Machine-learning estimates, not calculations

{"compound": "diamond cubic silicon", "space_group": "Fd3̄m, #227", "system": "Sn-Mn pair (Sn(Si)–Mnᵢ)", "method": "ML-DFT-HSE06", "remark": "shallow levels aren't counted", "(2+/+) double donor level above the valence band [eV]": 0.34}